Estimated by a model fitted to DFT

Zr$_{3}$GeO$_{8}$(001) deposited on BaHBr(001) / ML-estimated r²SCAN+rVV10 / work of separation: 0.35 J/m²
KO(111) deposited on orthorhombic BiVO$_{4}$(010) / ML-estimated r²SCAN+rVV10 / work of separation: 0.47 J/m²
Rh(001) in contact with B-terminated aluminium diboride-structured MgB$_{2}$(10−14) / ML-estimated r²SCAN+rVV10 (remark: this method has passed no lab check, and failed one on pairs that react) / work of separation: 4.39 J/m²
I4/mmm In(001) on Pmn21 Cu3PSe4(110) / ML-estimated r²SCAN+rVV10 (remark: this method failed a lab check: work of separation) / work of separation: 0.5 J/m²
Pm-3m Ca3PN(100) on Fm-3m BaSe(100) / ML-estimated r²SCAN+rVV10 / work of separation: 0.77 J/m²
P4/mmm TiAlN2(110) [rock salt (100)] on Fm-3m SrO(100) / ML-estimated r²SCAN+rVV10 (remark: this method failed a lab check: work of separation) / work of separation: 0.76 J/m²
Sc$_{5}$Ge$_{3}$(10-10) deposited on Zn$_{3}$P$_{2}$(100) / ML-estimated r²SCAN+rVV10 (remark: this method failed a lab check: work of separation) / work of separation: 2.36 J/m²
P-3m1 SrMg2N2(0001) on F-43m GaN(111)A / ML-estimated r²SCAN+rVV10 / work of separation: 2.56 J/m²